Approximate values from a learned model for materials that may not exist.

| Compound | Symmetry | Method | Remark | Result |
|---|---|---|---|---|
| a-SiO2/a-HfO2 heterostructure with a ternary oxide interlayer of 50 cation% Ge and 50 cation% Zr at a cation sheet density of 10.9×10¹⁴ cm⁻² | - | ML-r²SCAN | a learned potential made the glass; this method failed a lab check; the HfO2 is largely crystalline | ΔV_th -0.083 V |
| Ag3FO4S | P-43m | ML-HSE | - | electronic part of the relative permittivity (ε_el) 3.07 |
| In3Mo2Ni5(001) slab | P4/n | ML-GGA-PBEsol | - | surface energy per unit area 1.21 J/m² |
| Be2Ir2Tb(10-11) slab | P-3m1 | ML-r2SCAN+rVV10 | - | surface energy per unit area 1.84 J/m² |
| La3NO2 | Fddd | ML-r²SCAN | - | ħω_p 4.96 eV |
| CuGe7(20-1) slab | P2/m | ML-r²SCAN | - | surface energy per unit area 0.96 J/m² |
| BGa3N4 | Cm | ML-r²SCAN | - | electronic part of the relative permittivity (ε_el) 5.35 |
| junction between Ba0.5Pb0.5Hf0.75Ti0.25O3 and La0.5Bi0.5Al0.25In0.75O3, coherently strained to (001)-oriented LaScO3 | - | an ML model of a dielectric-dependent hybrid+SOC | this method failed a lab check | ΔE_c (La0.5Bi0.5Al0.25In0.75O3 relative to Ba0.5Pb0.5Hf0.75Ti0.25O3) 0.35 eV |